# Learned estimates of DFT results

amorphous Co82Nb18 oxide | ML-r2SCAN+rVV10 (remark: a learned potential made the glass) | tensile modulus: 101 GPa
triclinic Hg₃Bi₂F₁₂ (P1̄, triclinic) | ML-HSE06+D3 | predicted E_g: 4.10 eV
C10H10F2N2O4 (P21), (10-2) surface | ML-r2SCAN+rVV10 | specific surface energy: 0.18 J m⁻²
orthorhombic C₆H₁₁N₂O₄P (C222₁, orthorhombic) | ML-hybrid DFT (HSE06) | predicted E_g: 6.18 eV